{"compound": "AgRbK2Cl4", "space_group": "C2", "method": "ML-r2SCAN+rVV10", "formation energy [eV per atom]": -1.83}
{"compound": "SnZnCuTi", "space_group": "Pmmm", "method": "ML-r²SCAN", "formation energy [eV per atom]": -0.19}